# Surrogate-model predictions for materials that may not exist (not simulated directly)

LaYScTe$_3$ (F222) by ML-r²SCAN+rVV10 -> plasma frequency 3.22 eV
Mg$_2$CuPd$_5$ (Pbam) by ML-r²SCAN -> plasma frequency 5.01 eV
La$_2$NbVSn$_{10}$ (R-3) by ML-r²SCAN -> plasma frequency 2.52 eV
Ca$_4$Au (I4/m) by ML-r²SCAN -> plasma frequency 3.48 eV
V$_6$W$_2$Al (C2/m) by ML-r²SCAN -> plasma frequency 2.82 eV
PtAl5Au4 (P4/mmm) by ML-r²SCAN -> plasma frequency 7.23 eV
Ca$_5$Mg$_2$Al$_{11}$Ga$_2$Ir$_2$ (P4mm) by ML-r²SCAN -> plasma frequency 3.92 eV
La$_3$Zr$_5$Ti$_7$ (P6$_3$/mmc) by ML-r²SCAN -> plasma frequency 2.02 eV
Y$_3$TiP$_5$ (P6$_3$/mcm) by ML-r²SCAN -> plasma frequency 3.75 eV
La$_4$YIn$_5$ (P4/mmm) by ML-r²SCAN -> plasma frequency 3.01 eV
Ba$_2$SrInO (P4/mmm) by ML-r²SCAN+rVV10 -> plasma frequency 2.33 eV
MgCo$_4$Ga$_6$ (I-42m) by ML-r²SCAN -> plasma frequency 1.49 eV
NdNb6Te8 (R3) by ML-r²SCAN+rVV10, from the Fermi surface -> ⟨ω$_p$⟩ 1.50 eV
Ca$_3$La$_3$In$_2$Ga$_4$Pd$_{12}$ (I-4m2) by ML-r²SCAN -> plasma frequency 3.38 eV
Na$_2$AgRh$_3$ (Cm) by ML-r²SCAN -> plasma frequency 3.69 eV
Y$_2$RuIrZn (P1) by ML-r²SCAN -> plasma frequency 2.93 eV
Ca$_5$Ta$_2$Ge$_2$As$_4$ (I4/mcm) by ML-r²SCAN -> plasma frequency 1.72 eV
Sr$_8$Ca$_2$NiPd$_2$Pt (R3m) by ML-r²SCAN -> plasma frequency 2.00 eV
La4Np2ScVS12 (P63/mmc) by ML-r²SCAN -> plasma frequency 0.40 eV
AgCoRh$_4$ (Pmmm) by ML-r²SCAN -> plasma frequency 5.05 eV
SnMgAuGa (Cmc2$_1$) by ML-r²SCAN -> plasma frequency 5.25 eV
Sn4Bi5 (C2/m) by ML-r²SCAN+rVV10 -> plasma frequency 6.72 eV
Y9B2AsRh3 (Pm-3m) by ML-r²SCAN -> plasma frequency 2.03 eV
Y$_6$ZrMn$_2$Sb$_2$ (P-62m) by ML-r²SCAN+rVV10 -> plasma frequency 1.70 eV